Machine-learning estimates, not calculations

formula, space group, case, functional, migration barrier [eV]
silicon carbide (SiC), F-43m, "tantalum hopping between interstitial positions, 3C, +3 charge state", ML-HSE06, 2.17
germanium dioxide (GeO2), P42/mnm, "tungsten hopping between interstitial positions, rutile, +4 charge state", surrogate r2SCAN, 2.09